Properties predicted by machine learning for known or invented materials.

With ML-r2SCAN, we obtain for the (10-3) surface of Sc3Ag2Ni4 in P-1 a surface energy of 1.6 J/m2.

Calculations on the (010) surface plane of orthorhombic magnesium metasilicate (MgSiO3) in Cmcm with ML-r²SCAN+rVV10 yield a surface energy of 1.3 J/m2.

With ML-r2SCAN, we obtain for rhombohedral Ho2GdOs7B2(10-11) surface in R3m a surface energy of 2.3 J/m2.

Calculations on monoclinic Ir4Ba5(100) surface in P21/m with ML-r²SCAN+rVV10 yield a surface energy of 0.4 J/m2.

Calculations on hexagonal Sc2Si(0001) surface in P63/mmc with ML-r2SCAN yield a surface energy of 1.3 J/m2.

Calculations on cubic WMn2Be(210) surface in Fm-3m with ML-r2SCAN yield a surface energy of 2.5 J/m2.

With ML-r²SCAN+rVV10, we obtain for triclinic C18H13Br3N2O(10-1) surface in P-1 a surface energy of 0.1 J/m2.

With ML-r²SCAN+rVV10, we obtain for monoclinic BiSbS(100) surface in Cm a surface energy of 0.3 J/m2.